Crystal	Symmetry	Case	Functional	Remark	(0/+1) defect level above the top of the valence band [eV]
orthorhombic Cs2LiNd(BO3)2	Pbcm	F_O	ML-r2SCAN+rVV10 with HSE06 band edges	further charges may be stable; 4f levels left out	4.74